These calculated values have been blurred a little, so none is exact

approximate HSE06 run on monoclinic hafnium oxide, Hf-site Sr paired with Hf-site In (remark: the host may rearrange around In_Hf–Sr_Hf(-1)) finished: (-3/-1) thermodynamic transition level above the valence band edge = 1.66 eV